These calculated values have been blurred a little, so none is exact

compound, symmetry, case, functional, remark, result
Si, -, B_Si–Te_Si pair, approximate DFT-HSE06, -, complex binding energy (energy released on pairing) for B_Si^{-} + Te_Si^{+} → (B_Si–Te_Si)^{0} 0.6 eV
rhombohedral AlLaO3, -, Sr_La–V_Al pair, approximate DFT-HSE06, the host may rearrange around Sr_La–v_Al(+1); a lower state of Sr_La–v_Al(+1) may be missing; the host may rearrange around v_Al(+2); a lower state of v_Al(+2) may be missing, complex binding energy (energy released on pairing) for Sr_La^{-} + V_Al^{2+} → (Sr_La–V_Al)^{+} 1.28 eV
monoclinic O2Zr, P2_1/c, Al_Zr–N_O pair, approximate DFT-HSE06, Al_Zr–N_O(+4) has rearranged away from the named sites, complex binding energy (energy released on pairing) for Al_Zr^{0} + N_O^{4+} → (Al_Zr–N_O)^{4+} 2.87 eV
4H-SiC, P63mc, B on C's site next to Ge on Si's site, approximate DFT-HSE06, -, complex binding energy (energy released on pairing) for neutral pair from neutral constituents 0.13 eV
wurtzite AlN, P63mc, B on Al's site next to interstitial N, approximate DFT-HSE06, -, complex binding energy (energy released on pairing) for neutral pair from neutral constituents 1.8 eV
HfO4Si, I4_1/amd, Al_Si–Y_Hf pair, approximate DFT-HSE06, the host may rearrange around Al_Si–Y_Hf(+1), complex binding energy (energy released on pairing) for Al_Si^{+} + Y_Hf^{0} → (Al_Si–Y_Hf)^{+} 0.52 eV
zinc blende Si0.5Ge0.5, F-43m, "C_Si–Sn_Ge pair, alloy in an ordered configuration", approximate DFT-HSE06, C_Si–Sn_Ge(0) can rearrange into a lower defect; C_Si(0) can rearrange into a lower defect; Sn_Ge(0) can rearrange into a lower defect, complex binding energy (energy released on pairing) for EF at the VBM 0.39 eV
ordered Hf0.5Zr0.5O2, Pc, "Al_Zr–Y_Hf pair, alloy in an ordered configuration", approximate DFT-HSE06, -, complex binding energy (energy released on pairing) for Al_Zr^{0} + Y_Hf^{0} → (Al_Zr–Y_Hf)^{0} 1.33 eV
rutile GeO2, P4_2/mnm, Al_Ge–As_Ge pair, approximate DFT-HSE06, -, complex binding energy (energy released on pairing) for neutral pair from neutral constituents 4.28 eV
GaN, -, Cd_Ga–Li_Ga pair, approximate DFT-HSE06, the host may rearrange around Cd_Ga–Li_Ga(+1), complex binding energy (energy released on pairing) for Cd_Ga^{0} + Li_Ga^{+} → (Cd_Ga–Li_Ga)^{+} 1.22 eV
alpha-quartz O2Si, P3_221, C_Si–K_i pair, approximate DFT-HSE06, the host may rearrange around C_Si–K_i(-1); the host may rearrange around K_i(-1), complex binding energy (energy released on pairing) for C_Si^{0} + K_i^{-} → (C_Si–K_i)^{-} 1.55 eV
C, Fd-3m, N_C–H_i pair, approximate DFT-HSE06, -, complex binding energy (energy released on pairing) for N_C^{+} + H_i^{0} → (N_C–H_i)^{+} 1.33 eV
monoclinic Ga2O3, -, Ge_Ga–In_Ga pair, approximate DFT-HSE06, -, complex binding energy (energy released on pairing) for EF at midgap 0.22 eV
HfO2, Pca2_1, Zr_Hf–V_O pair, approximate DFT-HSE06, -, complex binding energy (energy released on pairing) for Zr_Hf^{0} + V_O^{0} → (Zr_Hf–V_O)^{0} 0.09 eV
bixbyite In2O3, Ia-3, C_O–Sn_In pair, approximate DFT-HSE06, -, complex binding energy (energy released on pairing) for C_O^{2+} + Sn_In^{+} + 3 e⁻ → (C_O–Sn_In)^{0} -0.07 eV
A-La2O3, -, N_O–Si_La pair, approximate DFT-HSE06, -, complex binding energy (energy released on pairing) for N_O^{-} + Si_La^{+} → (N_O–Si_La)^{0} 0.61 eV
cubic O3Y2, Ia-3, F_O–Hf_Y pair, approximate DFT-HSE06, -, complex binding energy (energy released on pairing) for F_O^{-} + Hf_Y^{0} → (F_O–Hf_Y)^{-} -0.03 eV
θ-Al2O3, -, N_O–V_O pair, approximate DFT-HSE06, -, complex binding energy (energy released on pairing) for EF at the VBM -1.69 eV
AlAs, -, Be_Al–O_As pair, approximate DFT-HSE06, -, complex binding energy (energy released on pairing) for Be_Al^{-} + O_As^{+} → (Be_Al–O_As)^{0} 0.45 eV
AsGa, -, Ga_As–Mg_Ga pair, approximate DFT-HSE06, -, complex binding energy (energy released on pairing) for Ga_As^{0} + Mg_Ga^{-} → (Ga_As–Mg_Ga)^{-} 0.24 eV
InP, -, N_P–Zn_In pair, approximate DFT-HSE06, -, complex binding energy (energy released on pairing) for N_P^{0} + Zn_In^{-} → (N_P–Zn_In)^{-} -0.21 eV
sinoite (N2OSi2), -, B_Si–C_N pair, approximate DFT-HSE06, B_Si–C_N can rearrange into a lower defect, complex binding energy (energy released on pairing) for B_Si^{-} + C_N^{-} → (B_Si–C_N)^{2-} -0.97 eV
zircon-type O4SiZr, -, F_O–La_Zr pair, approximate DFT-HSE06, F_O–La_Zr(-2) has rearranged away from the named sites; the host may rearrange around F_O–La_Zr(-2); the host may rearrange around F_O(-1), complex binding energy (energy released on pairing) for F_O^{-} + La_Zr^{-} → (F_O–La_Zr)^{2-} -0.42 eV
α-CaF2, -, Na_Ca–Y_Ca pair, approximate DFT-HSE06, the host may rearrange around Na_Ca–Y_Ca(-2); the host may rearrange around Y_Ca(-1), complex binding energy (energy released on pairing) for EF at the CBM 0.06 eV